Values estimated by a neural network for materials that may not exist.

Within ML-DFT-r2SCAN, 25.8Al2O3-23.4Y2O3-38.7SiO2-12.1La2O3 glass (mol%) (remark: a learned potential made the glass) is found to have an estimated E_g including tail states of 4.4 eV.
CuAlSe2(110)/HoNiSb(110) was studied in ML-r2SCAN+rVV10 with HSE06 band edges (remark: 4f levels left out), where its valence-band offset (CuAlSe2 minus HoNiSb) equals -1.0 eV.
amorphous Ta86Al14 oxide was studied in ML-r2SCAN+rVV10 (remark: a learned potential made the glass), where its energy of formation equals -3.0 eV/atom.
bilayer ZrTiS4 was studied in ML-r2SCAN+rVV10 (remark: this method failed a lab check), where its interlayer separation energy equals 0.30 J/m².
Within ML-DFT-r2SCAN, Mn6N3I2Cl (space group P-3m1) is found to have a formation energy per atom of -0.6 eV/atom.
66ZnO-19GeO2-15SnO2 glass (mol%) was studied in ML-r2SCAN+rVV10 (remark: a learned potential made the glass), where its energy of formation equals -1.7 eV/atom.
Ca2Cu(ClO4)(Cl2O7) (space group P21/c) was studied in ML-r2SCAN+U, where its shear elastic modulus equals 21 GPa.
Within ML-DFT-r2SCAN, Ca3GaAl3 (space group C2/m) is found to have a shear elastic modulus of 28 GPa.
Within ML-r2SCAN+U+rVV10, Mn2InFe4SbO11 (space group P-62m) is found to have an estimated energy gap of 1.1 eV.
KTbS2(10-14) grown on ε-GaSe(0001) was studied in ML-r2SCAN+rVV10 (remark: this method failed a lab check), where its work of interfacial separation equals 0.3 J/m².
Within ML-DFT-r2SCAN, a-HfSiO4 with a crystalline Hf3AlN4 overlayer (remark: a learned potential made the glass; this method failed a lab check) is found to have an eWF of 4.6 eV.
amorphous Si85Mg11Y4 oxide was studied in ML-DFT-r2SCAN (remark: a learned potential made the glass), where its estimated E_g including tail states equals 4.7 eV.